tetragonal Mg23Zn8GeS32 [P-42m, #111] by ML-DFT-r2SCAN → shear modulus 22.7 GPa
orthorhombic ZnTeO4 [P212121, #19] by ML-DFT-r2SCAN → shear modulus 54 GPa
tetragonal PaMgCAs [P4/nmm, #129] by ML-DFT-r2SCAN → shear modulus 55 GPa
orthorhombic Y4Sb3Te [Cmmm, #65] by ML-DFT-r2SCAN → shear modulus 40.6 GPa
SrSiTeO6 [P-6c2] by ML-DFT-r2SCAN → shear modulus 61 GPa
monoclinic Ti6Pt5Zn [C2/m, #12] by ML-DFT-PBEsol → shear modulus 84 GPa
Zn2W3O8 [P63mc] by ML-DFT-r2SCAN → shear modulus 79 GPa
Sm2Zn17 [P63/mmc] by ML-DFT-r2SCAN → shear modulus 62 GPa
monoclinic HgMnIO6 [C2, #5] by ML-DFT-r2SCAN → shear modulus 31.2 GPa
orthorhombic HfSe5 [Cmcm, #63] by ML-r²SCAN+D4 → shear modulus 14.3 GPa
orthorhombic Mn2FeB4 [Immm, #71] by ML-DFT-r2SCAN → shear modulus 181 GPa
trigonal Pd4PtCu7 [P-3m1, #164] by ML-DFT-r2SCAN → shear modulus 59 GPa
cubic MgZn4Ge [P-43m, #215] by ML-DFT-PBEsol → shear modulus 16.7 GPa
monoclinic Y3Hf2Ga5Co10Si5 [P2/m, #10] by ML-DFT-r2SCAN → shear modulus 95 GPa
trigonal Li13ScHf5N12 [P31m, #157] by ML-DFT-r2SCAN → shear modulus 122 GPa
orthorhombic CaLaIn2As2Ru4 [Ima2, #46] by ML-DFT-r2SCAN → shear modulus 54 GPa